Surrogate-model predictions

formula, method, remark, ideal work of separation [J/m2]
Pm-3m TiTc(111) on Fm-3m DyH2(111), estimated r2SCAN+rVV10, -, 2.73
film of tetragonal Y2BiO2(103) on tetragonal Ti5Se4(100), estimated r2SCAN+rVV10, -, 0.64
film of tetragonal CoPt(100) on orthorhombic NiB(010), estimated r2SCAN+rVV10, -, 3.57
film of cubic TmTl(100) on tetragonal Pd4S(110), estimated r2SCAN+rVV10, -, 4.31
film of orthorhombic GdScO3(100) on cubic AlSb(110), estimated r2SCAN+rVV10, -, 1.09
film of orthorhombic Fe3Al2Si4(010) on monoclinic ZrTe3(001), estimated r2SCAN+rVV10, -, 1.42
film of tetragonal Ni2B(110) on tetragonal Co2B(110), estimated r2SCAN+rVV10, -, 6.6
film of tetragonal Fe2B(101) on monoclinic MoTe2(001), estimated r2SCAN+rVV10, -, 1.15
film of tetragonal FeNi(001) on cubic CoGa(110), estimated r2SCAN+rVV10, -, 4.06
film of hexagonal ZrTe(10-10) on hexagonal SrPd5(10-10), estimated r2SCAN+rVV10, -, 1.74
film of cubic Na(110) on cubic KZnF3(110), estimated r2SCAN+rVV10, this method failed a lab check: work of separation, 0.84
film of hexagonal MgB2(10-11) on trigonal Te(10-10), estimated r2SCAN+rVV10, this method failed a lab check: work of separation, 1.44